Estimated by a model fitted to DFT

estimated r2SCAN+rVV10 gives the YIr2(100) (Fd-3m)/La2Sn2O7(100) (Fd-3m) interface (remark: this method failed a lab check: work of separation) an ideal work of separation of 4 J/m^2. estimated r2SCAN+rVV10 predicts that the NaCl(110) (Fm-3m)/Bi2Sn2O7(110) (Fd-3m) interface has an ideal work of separation of 0.4 J/m^2.